Surrogate-model predictions

At the ML-HSE06 level, the 1NN complex of La occupying one Al site with one Cd atom in place of a host Al atom in α-Al2O3 (remark: shallow levels aren't counted) shows a ε(+1/0) referenced to the valence band edge of 0.75 eV. At the estimated HSE06 level, a tin atom occupying a hafnium site beside an As_O substitution in monoclinic HfO2 (remark: shallow levels aren't counted) shows a (+3/+1) level measured from the valence band maximum of 2.18 eV. According to ML-estimated HSE06, one Li atom in an interstitial position with the As-on-Si substitution as its nearest neighbour in silicon (remark: shallow levels aren't counted) has a transition level above valence band (+2/0) of 0.89 eV.